Wherever a method is named below, the value is a machine-learned estimate of what it would give, not a calculation or measurement. Some random noise has been added.

Modelling Be occupying one Si site at the plane of contact between PdGe (MnP type) and Si(001) (remark: an idealized interface) with ML-predicted r2SCAN, one finds that the segregation energy (best interface site versus semiconductor bulk, negative values favour pile-up) is -0.7 eV.
Within ML-predicted r2SCAN, the relaxed separation work (lower of the values for leaving the impurity on the film or on the substrate) for Ca(111) on Ti-ended 211 MAX-type Ti2AlC(0001) with an amount of B equivalent to 0.57 ML trapped beneath the film (remark: not checked against measurements) comes to 2.55 J/m².
Property: pair binding energy (energy of the isolated neutral defects minus that of the neutral pair); system: Si2N2O containing an interstitial Hf atom and an interstitial Cl atom as nearest neighbours; ML-predicted HSE06 value: 5.2 eV.
The ML-predicted HSE06 prediction for the binding energy (cost of moving the two defects far apart, all species neutral) of Cr occupying one Ge site immediately neighbouring the Re-on-Ge substitution in Ge is 1.92 eV.
The short answer is that the ML-predicted HSE06 binding energy (energy released when two neutral defects form a neutral pair) for a vacancy left by a missing Ge atom as a nearest neighbour of a single O atom replacing Ge in SiGe, ordered as zinc blende (the real alloy is random) is 1.8 eV.
For N occupying one Si site paired with a single Sc atom replacing Ge at nearest-neighbour distance in SiGe, ordered as zinc blende (the real alloy is random), the ML-predicted HSE06 complex binding energy (sum of the two neutral formation energies minus that of the neutral pair) is 3.1 eV.
The defect-defect binding energy that ML-predicted HSE06 assigns to Ba occupying one Al site next to the P-on-N substitution in AlN (P63mc) (remark: all defects neutral) is 0.58 eV.
The table lists the ML-predicted r2SCAN dopant segregation energy for an interface between W and Ge(111) containing one vanadium atom in an interstitial position (remark: an idealized interface) as -3.4 eV.
The neutral binding energy (referenced to the two isolated neutral defects, positive if pairing is favoured) that ML-predicted HSE06 assigns to a defect pair in zinc-blende ZnS with a single Zr interstitial next to the Mo interstitial is about 2.3 eV.
Q: What is the ML-predicted HSE06 neutral complex binding energy for the first-neighbour pair formed by the Sc-on-Ge substitution and a single Se atom replacing O in quartz-type GeO2? A: about 0.7 eV.
The short answer is that the ML-predicted HSE06 neutral-pair binding energy for substitutional Co on the Ge site with interstitial Fe as its nearest neighbour in Ge is 2.00 eV.
